# ML estimates for real and hypothetical materials (not calculations)

When CuScBeS<sub>3</sub> (copper scandium beryllium sulfide) (Cmc2<sub>1</sub>) is calculated with ML-r2SCAN, the estimated bandgap is 1.13 eV.
When the (1 0 1) facet of Fe<sub>3</sub>Ru<sub>3</sub>B<sub>2</sub> (iron ruthenium boride) (P2<sub>1</sub>) is calculated with ML-r2SCAN, the specific surface energy is 2.66 J/m².
When an orthorhombic molybdenum diphosphide (021)/orthorhombic ScAlN<sub>2</sub>(110) [wurtzite (10-10)] junction is calculated with ML-r2SCAN+rVV10 (remark: this method failed a lab check), the work of interfacial separation is 1.93 J/m².
We ran ML-HSE06 + SOC on the AlAsP (93.75% P)/gallium antimonide interface, coherently strained to (001)-oriented GaP (remark: this method failed a lab check) and found that its conduction band discontinuity ΔE<sub>c</sub> (positive if higher in GaSb) is 0.18 eV.